Neural-network predictions for possibly hypothetical materials (not first-principles results)

glassy As13Ge14S73; ML-r2SCAN+D3 (remark: a learned potential made the glass); formation energy per atom (ΔE_f): -0.12 eV/atom
glassy As59Sb15S15Te11; ML-r2SCAN+D3 (remark: a learned potential made the glass); formation energy per atom (ΔE_f): 0.06 eV/atom
amorphous Al43Mg40Si17 oxide; ML-DFT (r2SCAN) (remark: a learned potential made the glass); formation energy per atom (ΔE_f): -3.00 eV/atom
amorphous Ge24Sb5Te71; ML-r2SCAN+D3 (remark: a learned potential made the glass); formation energy per atom (ΔE_f): 0.07 eV/atom
glassy Si0.85Sc0.15O0.962N0.642; ML-DFT (r2SCAN) (remark: a learned potential made the glass); formation energy per atom (ΔE_f): -2.19 eV/atom
glassy Si0.68La0.32O1.315N0.35; ML-DFT (r2SCAN) (remark: a learned potential made the glass); formation energy per atom (ΔE_f): -2.76 eV/atom
glassy Ge54Sb11Se22Te13; ML-r2SCAN+D3 (remark: a learned potential made the glass); formation energy per atom (ΔE_f): -0.01 eV/atom
glassy Sb31As20Ga16Se33; ML-r2SCAN+D3 (remark: a learned potential made the glass); formation energy per atom (ΔE_f): -0.19 eV/atom
glassy Ge24Sb9Se39S28; ML-r2SCAN+D3 (remark: a learned potential made the glass); formation energy per atom (ΔE_f): -0.21 eV/atom
glassy Sb47Ge18Te23Se12; ML-r2SCAN+D3 (remark: a learned potential made the glass); formation energy per atom (ΔE_f): 0.01 eV/atom
amorphous Ge16Ga7Te77; ML-r2SCAN+D3 (remark: a learned potential made the glass); formation energy per atom (ΔE_f): 0.02 eV/atom
glassy As58Te33S9; ML-r2SCAN+D3 (remark: a learned potential made the glass); formation energy per atom (ΔE_f): 0.10 eV/atom
amorphous Si85Ta15 oxide; ML-DFT (r2SCAN) (remark: a learned potential made the glass); formation energy per atom (ΔE_f): -2.93 eV/atom
glassy Si0.62Al0.23Sc0.15O1.228N0.388; ML-DFT (r2SCAN) (remark: a learned potential made the glass); formation energy per atom (ΔE_f): -2.56 eV/atom
glassy 72.7TiO2–10.8La2O3–13.6SiO2–2.8Y2O3 (mol%); ML-DFT (r2SCAN) (remark: a learned potential made the glass); formation energy per atom (ΔE_f): -3.10 eV/atom
glassy Si15As24Te61; ML-r2SCAN+D3 (remark: a learned potential made the glass); formation energy per atom (ΔE_f): 0.07 eV/atom
glassy Ga0.69Sn0.31O1.204N0.301; ML-DFT (r2SCAN) (remark: a learned potential made the glass); formation energy per atom (ΔE_f): -1.79 eV/atom
amorphous As41Ge12Se47; ML-r2SCAN+D3 (remark: a learned potential made the glass); formation energy per atom (ΔE_f): -0.04 eV/atom
glassy Si0.63Al0.23Y0.14O1.531N0.189; ML-DFT (r2SCAN) (remark: a learned potential made the glass); formation energy per atom (ΔE_f): -2.84 eV/atom
glassy 67MgO–13.6Al2O3–19.3SiO2 (mol%); ML-DFT (r2SCAN) (remark: a learned potential made the glass); formation energy per atom (ΔE_f): -2.94 eV/atom
glassy Ge30Si15Se43Te12; ML-r2SCAN+D3 (remark: a learned potential made the glass); formation energy per atom (ΔE_f): -0.16 eV/atom
amorphous Si51Mg38Ta11 oxide; ML-DFT (r2SCAN) (remark: a learned potential made the glass); formation energy per atom (ΔE_f): -2.92 eV/atom
glassy As30Sb11S59; ML-r2SCAN+D3 (remark: a learned potential made the glass); formation energy per atom (ΔE_f): -0.09 eV/atom
glassy 44.9Al2O3–29SiO2–26.1TiO2 (mol%); ML-DFT (r2SCAN) (remark: a learned potential made the glass); formation energy per atom (ΔE_f): -3.08 eV/atom
amorphous Y57Si23Sr20 oxide; ML-DFT (r2SCAN) (remark: a learned potential made the glass); formation energy per atom (ΔE_f): -3.47 eV/atom
glassy 65.8SiO2–31.5Sc2O3–2.7Y2O3 (mol%); ML-DFT (r2SCAN) (remark: a learned potential made the glass); formation energy per atom (ΔE_f): -3.29 eV/atom
glassy As31Si7Te52S10; ML-r2SCAN+D3 (remark: a learned potential made the glass); formation energy per atom (ΔE_f): 0.04 eV/atom
glassy Si0.46Sr0.46Y0.08O1.369N0.087; ML-DFT (r2SCAN) (remark: a learned potential made the glass); formation energy per atom (ΔE_f): -3.10 eV/atom
glassy 43.9Al2O3–37.4GeO2–18.7SrO (mol%); ML-DFT (r2SCAN) (remark: a learned potential made the glass); formation energy per atom (ΔE_f): -2.87 eV/atom
amorphous As56Ga3Se41; ML-r2SCAN+D3 (remark: a learned potential made the glass); formation energy per atom (ΔE_f): -0.01 eV/atom
amorphous As30Sb24Se46; ML-r2SCAN+D3 (remark: a learned potential made the glass); formation energy per atom (ΔE_f): -0.05 eV/atom
glassy Ga0.74Al0.19Sc0.07O1.286N0.143; ML-DFT (r2SCAN) (remark: a learned potential made the glass); formation energy per atom (ΔE_f): -2.34 eV/atom